Estimated by a model fitted to DFT

| formula | space group | case | functional | remark | result |
|---|---|---|---|---|---|
| wurtzite gallium nitride | - | pair made of a beryllium interstitial and the gallium self-interstitial (Be_i–Ga_i) | surrogate DFT-HSE06 | - | binding energy (positive if they attract) (Be_i(+2) + Ga_i(+3) → Be_i–Ga_i(+5)) -2.05 eV |
| monoclinic hafnium oxide | P2_1/c, No. 14 | pair made of phosphorus incorporated on the hafnium sublattice and a hafnium monovacancy (PHf–VHf) | surrogate DFT-HSE06 | shallow levels aren't counted | transition level above valence band (+1/0) 1.57 eV |
| 3C-silicon carbide | - | pair made of beryllium incorporated on the silicon sublattice and nitrogen incorporated on the carbon sublattice (BeSi–NC) | ML-estimated DFT-HSE06 | - | binding energy (positive if they attract) (Be_Si(-1) + N_C(+1) → Be_Si–N_C(0)) 1.17 eV |
| rutile tin dioxide | - | pair made of aluminum incorporated on the tin sublattice and a vanadium interstitial | ML-estimated DFT-HSE06 | - | binding energy (positive if they attract) (Fermi level at mid-gap) 2.08 eV |
| monoclinic zirconia | - | pair made of antimony incorporated on the zirconium sublattice and a fluorine interstitial (Sb_Zr–F_i) | ML-DFT-HSE06 | shallow levels aren't counted | transition level above valence band (+2/+1) 0.33 eV |
| alumina (Al2O3) | C2/m, No. 12 | Se_i migration, θ-phase, doubly positive | ML-predicted DFT-HSE06 | - | migration barrier 0.7 eV |
| α-quartz SiO2 | P3221 | interstitial F next to interstitial Li | ML-DFT-HSE06 | - | binding energy (positive if they attract) (F_i(-1) + Li_i(+1) → F_i–Li_i(0)) 1.49 eV |
| diamond cubic silicon | Fd-3m, No. 227 | pair made of a potassium interstitial and a lithium interstitial (K_i–Li_i) | surrogate DFT-HSE06 | - | binding energy (positive if they attract) (Fermi level at the conduction band's bottom) -0.27 eV |